These calculated values have been blurred a little, so none is exact.

With exchange and correlation described by approximate HSE06, the Eb (isolated defects minus complex) for neutral pair from neutral constituents for Si on Al's site next to a vacancy of Al in theta-Al2O3 (C2/m) (remark: the host may rearrange around Si_Al–v_Al(0)) is 5.46 eV.
The Eb (isolated defects minus complex) for neutral pair from neutral constituents for H_i–Li_Al in wurtzite aluminum nitride, according to approximate HSE06, is 4.33 eV.
If you need the Eb (isolated defects minus complex) for neutral pair from neutral constituents for H_i–V_Si in zinc-blende Si0.5Ge0.5 (long-range-ordered alloy), approximate HSE06 gives about 2.07 eV.
Evaluating the Eb (isolated defects minus complex) for neutral pair from neutral constituents for Mg_Ga–As_N in wurtzite gallium nitride (P6_3mc) (remark: As_N–Mg_Ga can rearrange into a lower defect) with approximate HSE06 gives 0.82 eV.
Entry for Zn_Ga–Te_As in zinc-blende gallium arsenide: approximate HSE06 Eb (isolated defects minus complex) for neutral pair from neutral constituents = about 1.75 eV.
Method: approximate HSE06; property: Eb (isolated defects minus complex) for neutral pair from neutral constituents; structure: F on O's site next to F on O's site in bixbyite In2O3 (Ia-3); value: -0.2 eV.
